Machine-learning estimates:

We ran an ML model of a dielectric-dependent hybrid with spin–orbit coupling on Ba0.5Sr0.5Hf0.25Sn0.75O3/YInO3 on Ba0.5Pb0.5SnO3(001) (remark: this method failed a lab check) and found that its electron barrier from the first layer into the second is 0.45 eV.
We ran an ML model of a dielectric-dependent hybrid with spin–orbit coupling on the interface of BiScO3 with PbTiO3 (substrate: LaAl0.5Ga0.5O3(001)) (remark: this method failed a lab check) and found that its hole barrier from the first layer into the second is -0.14 eV.
We ran ML-r2SCAN meta-GGA on the phosphorus–germanium anti-site defect pair in orthorhombic InGe3P (Imm2) (charge: 0) and found that its energy to exchange two nearby atoms is 0.29 eV.
When the Ta_Ti defect in monoclinic Ba2TiS4 (P21/m) (Δμ at the growth limit of lowest defect ΔHf) is calculated with ML-r2SCAN+rVV10 with HSE06 band edges (remark: further charges may be stable), the formation energy with Fermi level in mid gap is 0.09 eV.
We ran ML-r2SCAN+rVV10 on monoclinic RbKBeBr4 (P21/m) and found that its energy of formation is -1.71 eV per atom.
We ran ML-r2SCAN meta-GGA on the (310) face of orthorhombic Cu2GeO4 (Pnma) and found that its surface energy is 0.88 J/m².
We ran ML-r2SCAN with HSE06 band edges on the TaMoN/GaN(10-10) contact (remark: this method failed a lab check) and found that its electron barrier is 0.66 eV.
When monoclinic Y6In5BO18 (Cm) is calculated with ML-r2SCANh, the energy of formation is -2.88 eV per atom.
When the (0001) face of triclinic Zr3AlCu7Sn3 (P1) is calculated with an ML model of the study of adsorption in HSE06 (starting from r2SCAN+rVV10's structures), the adsorption energy of O by HSE06 is -1.35 eV.
When amorphous B38Zr29Si17Hf16 oxynitride with 33% N is calculated with ML-r2SCAN+rVV10 (remark: a learned potential made the glass), the density is 4.74 g/cm³.
When non-crystalline P0.85Mg0.15O2.27 is calculated with ML-r2SCAN meta-GGA (remark: a learned potential made the glass), the static dielectric constant is 5.00.
When a MnTe(11-20)/WSe2(0001) heterostructure is calculated with ML-r2SCAN+rVV10 with HSE06 band edges, the valence offset (film less substrate) is 0.16 eV.
When tetragonal Ti19CrSn3Ir3Pd2 (I4/mmm) is calculated with ML-r2SCAN meta-GGA, the estimated band gap is 0.00 eV.
When Mg2Cu on GaN(0001) is calculated with ML-r2SCAN with HSE06 band edges (remark: this method failed a lab check), the electron barrier is 1.10 eV.
When trigonal FrLiSnF6 (P-31c) is calculated with ML-r2SCAN meta-GGA, the mean electron mass is 0.66 electron masses.
When monoclinic Sc2Ta8Mo3O32 (P21) is calculated with ML-r2SCAN meta-GGA, the estimated band gap is 2.73 eV.
We ran ML-HSE06 hybrid DFT on NaDyP4O12 (C2/c) (remark: 4f levels left out) and found that its estimated band gap is 7.77 eV.
We ran ML-r2SCAN+U on LiInW2O8 (C2/c) and found that its bulk modulus is 113 GPa.
We ran ML-r2SCAN with HSE06 band edges on the O_i defect in orthorhombic K2HfO3 (Cmcm) (remark: further charges may be stable) and found that its transition level above valence band (0/-1) is 2.63 eV.
We ran ML-HSE06 hybrid DFT on CaZr2Ta2Fe8As27 (Amm2) and found that its estimated band gap is 0.00 eV.
When the interface of PbSnO3 with LaScO3 (substrate: BaZr0.5Sn0.5O3(001)) is calculated with an ML model of a dielectric-dependent hybrid with spin–orbit coupling (remark: this method failed a lab check), the hole barrier from the first layer into the second is 0.46 eV.
When bilayer AuBr is calculated with ML-r2SCAN+rVV10 (remark: this method failed a lab check), the work of separation is 0.255 J/m².
When orthorhombic CaSiO3 (P212121) (300 K) is calculated with ML-r2SCAN meta-GGA, the isotopically pure lattice thermal conductivity is 2.73 W/(m K).
When an Al(110)/Ca3WO6(001) stack, fit 2 is calculated with ML-r2SCAN+rVV10 with HSE06 band edges (remark: this method failed a lab check), the electron barrier is 0.43 eV.
When triclinic Be2ZnSeS2 (P1) is calculated with ML-r2SCAN+rVV10, the estimated band gap is 3.58 eV.
When Zn15CoV16O48 (P1) is calculated with ML-r2SCAN+U, the bulk modulus is 140 GPa.
When monoclinic C16H17ClO6 (C2) is calculated with ML-r2SCAN+rVV10, the mean electron mass is 8.8 electron masses.
When tetragonal Pt5InGa2 (I4/mcm) is calculated with ML-r2SCAN meta-GGA, the plasma frequency is 4.06 eV.
When a Pt(100) contact to PtTe2 monolayer is calculated with ML-r2SCAN+rVV10 with HSE06 band edges (remark: this method failed a lab check), the electron barrier is 1.00 eV.
When the interface of GaN with Mg0.25Cd0.125Zn0.625O (substrate: GaN(0001)) is calculated with ML-HSE06 with spin–orbit coupling (remark: this method failed a lab check), the electron barrier from the first layer into the second is -0.38 eV.
When V6RhGa (Pm-3) is calculated with ML-DFT (PBEsol), the bulk modulus is 217 GPa.
When hexagonal CuSc4N3 (P63/mmc) is calculated with ML-r2SCAN meta-GGA (remark: without LO-TO splitting), the top optical phonon is 579 cm⁻¹.